# ML estimates

ML-r2SCAN with HSE06 band edges run on LaLi2LuO5 in Pc, no. 7, Mg substituting for La, optimal growth conditions for forming the defect (remark: further charges may be stable) finished: defect formation energy at mid-gap = 0.52 eV
an ML model of the study of a defect (r2SCAN+rVV10, against HSE06's band edges) run on BiCaFMg in P4/nmm, no. 129, Lu substituting for Bi (remark: further charges may be stable) finished: formation energy of the defect with the Fermi level at mid-gap, under growth conditions that favour it = 2.99 eV
an ML model of the study of a defect (r2SCAN, against HSE06's band edges) run on Ba3Y2O6 in I4/mmm, interstitial H (remark: further charges may be stable) finished: formation energy of the defect with the Fermi level at mid-gap, under growth conditions that favour it = 0.40 eV
ML-r2SCAN with HSE06 band edges run on Ge4N2O9Si2 in P21/c, no. 14, interstitial Zn, optimal growth conditions for forming the defect (remark: further charges may be stable) finished: defect formation energy at mid-gap = 1.33 eV